# Learned estimates of DFT results for materials that may not exist (not simulated directly)

1. Fr5CsAgAu4I3 (P4): ML-r²SCAN electron band mass 0.6 mₑ
2. Ni3Bi on amorphous ZrO2 with 2 O/nm² between them: ML-r²SCAN (remark: a learned potential made the glass; this method failed a lab check) EWF 4.5 eV
3. 1L h-BN on a rhenium(101̄0) electrode: ML-r²SCAN+rVV10 unrelaxed W_sep 0.7 J/m^2
4. UGa₅Rh₂ (I4/mmm): ML-GGA-PBEsol intrinsic resistivity at 300 K 38 micro-ohm cm